- tetragonal MnNb₃Ti₄Y₂Zn [P4/mmm]: ML-DFT (r2SCAN) R at λ = 550 nm 56 %
- cubic MnMoNbTa [F-43m]: ML-DFT (r2SCAN) R at λ = 550 nm 57 %
- HfTh4Zr5C9 [P3m1]: ML-DFT (r2SCAN) R at λ = 550 nm 41 %
- monoclinic As₃BiTe₂Y₆ [C2/m]: ML-r²SCAN+rVV10 R at λ = 550 nm 31 %
- monoclinic Pd₂Pt₈Ta [C2/m]: ML-DFT (r2SCAN) R at λ = 550 nm 68 %
- Nb3GeIr4 [Pmmm]: ML-DFT (r2SCAN) R at λ = 550 nm 56 %
- cubic AlLaNiTa [F-43m]: ML-DFT (r2SCAN) R at λ = 550 nm 54 %
- tetragonal CaDy₂Y [P4/mmm]: ML-DFT (r2SCAN) R at λ = 550 nm 56 %
- orthorhombic Ga₄Sr₂Y [Immm]: ML-DFT (r2SCAN) R at λ = 550 nm 48 %
- tetragonal Ga₂NiScSe [P4/mmm]: ML-DFT (r2SCAN) R at λ = 550 nm 49 %
- orthorhombic AlHf₃N [Cmcm]: ML-r²SCAN+rVV10 R at λ = 550 nm 47 %
- rhombohedral Al₈Ba₃Sr [R3m]: ML-DFT (r2SCAN) R at λ = 550 nm 58 %
- tetragonal PdRh₅Ru₄ [P4/mmm]: ML-DFT (r2SCAN) R at λ = 550 nm 78 %
- hexagonal NiPtRu₃TiZr₃ [P-6]: ML-DFT (r2SCAN) R at λ = 550 nm 54 %
- orthorhombic AgAsCoCu₂NRh₂ [Cmm2]: ML-DFT (r2SCAN) R at λ = 550 nm 51 %
- tetragonal AgBa₂FeN [P4/mmm]: ML-DFT (r2SCAN) R at λ = 550 nm 40 %
- rhombohedral Ag₂BaGa₂Mg₂ [R-3m]: ML-DFT (r2SCAN) R at λ = 550 nm 42 %
- CoNiCdSn [F-43m]: ML-DFT (r2SCAN) R at λ = 550 nm 48 %
- rhombohedral As₂Co₂Pd₆Rh₄Sb [R-3m]: ML-DFT (r2SCAN) R at λ = 550 nm 57 %
- orthorhombic In₂Pd₃Sc₃Sn [Amm2]: ML-DFT (r2SCAN) R at λ = 550 nm 53 %
- PrAlSi [P-62m]: ML-DFT (r2SCAN) R at λ = 550 nm 53 %
- orthorhombic Ba₂GeSn₃ [Pmm2]: ML-DFT (r2SCAN) R at λ = 550 nm 44 %
- orthorhombic CaLa₂Pd [Pnma]: ML-DFT (r2SCAN) R at λ = 550 nm 61 %
- ScZr3 [P63/mmc]: ML-DFT (r2SCAN) R at λ = 550 nm 61 %